Within ML-r2SCAN+rVV10, the Cd(0001)/Bi$_2$Te$_3$ monolayer contact is found to have a work per unit area to rigidly separate the interface of 0.47 J/m².
the Ag(111)/PdSe$_2$ monolayer contact was studied in ML-r2SCAN+rVV10, where its work per unit area to rigidly separate the interface equals 0.99 J/m².
the ZrSiS/MoSSe monolayer (Se side down) contact was studied in ML-r2SCAN+rVV10, where its work per unit area to rigidly separate the interface equals 0.30 J/m².
the V(110)/WSSe monolayer (Se side down) contact was studied in ML-r2SCAN+rVV10, where its work per unit area to rigidly separate the interface equals 1.49 J/m².
Within ML-r2SCAN+rVV10, monolayer BiOCl on AuAl2(111) is found to have a work per unit area to rigidly separate the interface of 0.35 J/m².
the Pb(110)/BiOCl monolayer contact was studied in ML-r2SCAN+rVV10, where its work per unit area to rigidly separate the interface equals 0.28 J/m².
the ZrSiS/α-In$_2$Se$_3$ monolayer (octahedral In down) contact was studied in ML-r2SCAN+rVV10, where its work per unit area to rigidly separate the interface equals 0.33 J/m².
monolayer antimonene on NiSi2(111) was studied in ML-r2SCAN+rVV10, where its work per unit area to rigidly separate the interface equals 0.79 J/m².
the Sn(101)/PtSe$_2$ monolayer contact was studied in ML-r2SCAN+rVV10, where its work per unit area to rigidly separate the interface equals 0.48 J/m².
the TaN(100)/BiOI monolayer contact was studied in ML-r2SCAN+rVV10, where its work per unit area to rigidly separate the interface equals 0.85 J/m².
Within ML-r2SCAN+rVV10, monolayer PtS2 on ZrSiS is found to have a work per unit area to rigidly separate the interface of 0.28 J/m².
monolayer PtS2 on Cu(111) was studied in ML-r2SCAN+rVV10, where its work per unit area to rigidly separate the interface equals 1.34 J/m².
the NiSi$_2$(110)/PtS$_2$ monolayer contact was studied in ML-r2SCAN+rVV10, where its work per unit area to rigidly separate the interface equals 0.51 J/m².
Within ML-r2SCAN+rVV10, the Al(100)/SnSe$_2$ monolayer contact is found to have a work per unit area to rigidly separate the interface of 5.86 J/m².
the Td-WTe$_2$/WSi$_2$N$_4$ monolayer contact was studied in ML-r2SCAN+rVV10, where its work per unit area to rigidly separate the interface equals 0.27 J/m².
the TiN(100)/ZrNCl monolayer contact was studied in ML-r2SCAN+rVV10, where its work per unit area to rigidly separate the interface equals 0.80 J/m².
Within ML-r2SCAN+rVV10, the Ag(100)/GeS monolayer contact is found to have a work per unit area to rigidly separate the interface of 0.82 J/m².
the In(101)/α-In$_2$Se$_3$ monolayer (octahedral In down) contact was studied in ML-r2SCAN+rVV10, where its work per unit area to rigidly separate the interface equals 0.54 J/m².
the NbSe$_2$/HfS$_2$ monolayer contact was studied in ML-r2SCAN+rVV10, where its work per unit area to rigidly separate the interface equals 0.26 J/m².
the RuO$_2$(110)/WSi$_2$N$_4$ monolayer contact was studied in ML-r2SCAN+rVV10, where its work per unit area to rigidly separate the interface equals 0.41 J/m².
the W(111)/Bi$_2$Se$_3$ monolayer contact was studied in ML-r2SCAN+rVV10, where its work per unit area to rigidly separate the interface equals 4.62 J/m².
the Ti$_2$CCl$_2$/MoSi$_2$N$_4$ monolayer contact was studied in ML-r2SCAN+rVV10, where its work per unit area to rigidly separate the interface equals 0.29 J/m².
monolayer h-BN on ZrN(100) was studied in ML-r2SCAN+rVV10, where its work per unit area to rigidly separate the interface equals 0.47 J/m².
the Ir(111)/ZrS$_2$ monolayer contact was studied in ML-r2SCAN+rVV10, where its work per unit area to rigidly separate the interface equals 1.67 J/m².